Machine-learning estimates, not calculations

[estimated r2SCAN+rVV10] Li (110) [Im-3m] on top of OsSi (100) [P2_13] (remark: this method failed a lab check: work of separation): work of separation = 2.62 J/m2
[estimated r2SCAN+rVV10] Ca (001) on a MoN (10−11) (δ-MoN type) substrate (remark: this method has passed no lab check, and failed one on pairs that react): work of separation = 2.7 J/m2
[estimated r2SCAN+rVV10] TeO2 (101) [P4_12_12] on top of AlAsO4 (0001) [P3_121]: work of separation = 1.23 J/m2
[estimated r2SCAN+rVV10] Fm-3m Pd(110) on R-3m Ca2PI(0001) (remark: this method failed a lab check: work of separation): work of separation = 1.04 J/m2
[estimated r2SCAN+rVV10] BN (0001) [P6_3/mmc] on top of LaNbO4 (110) [C2/c]: work of separation = 0.38 J/m2
[estimated r2SCAN+rVV10] KZnF3 (100) [Pm-3m] on top of ZnO (10-10) [P6_3mc]: work of separation = 1.13 J/m2
[estimated r2SCAN+rVV10] InBi (001) [P4/nmm] on top of Y2Si2O7 (010) [C2/m] (remark: this method failed a lab check: work of separation): work of separation = 0.51 J/m2
[estimated r2SCAN+rVV10] LaPd3 (110) [Pm-3m] on top of TaS2 (0001) [P6_3/mmc]: work of separation = 2.01 J/m2
[estimated r2SCAN+rVV10] P6/mmm YCu5(10-10) on Cmc21 Rb2S3(100) (remark: this method failed a lab check: work of separation): work of separation = 2.44 J/m2
[estimated r2SCAN+rVV10] HfIr3 (100) [Pm-3m] on top of Sr2Si (001) [Pnma] (remark: this method failed a lab check: work of separation): work of separation = 3.27 J/m2
[estimated r2SCAN+rVV10] P63/mmc Ti2AlC(0001) on P63/mmc VP(10-10): work of separation = 3.83 J/m2
[estimated r2SCAN+rVV10] FePt (001) [P4/mmm] on top of AlInN2 (010) [Pmc2_1] [wurtzite (10-10)] (remark: this method failed a lab check: work of separation): work of separation = 2.73 J/m2
[estimated r2SCAN+rVV10] I41/amd Sn(110) on P3121 BaZnO2(10-10) (remark: this method failed a lab check: work of separation): work of separation = 1.07 J/m2
[estimated r2SCAN+rVV10] TaNi3 (001) [Pmmn] on top of CuTe (001) [Pmmn]: work of separation = 1.61 J/m2
[estimated r2SCAN+rVV10] NbAu2 (10-10) [P6/mmm] on top of AlTaO4 (010) [Pbcn] (remark: this method failed a lab check: work of separation): work of separation = 2.53 J/m2
[estimated r2SCAN+rVV10] TaSi2 (10-11) [P6_422] on top of ScTe (10-13) [P6_3/mmc]: work of separation = 2.21 J/m2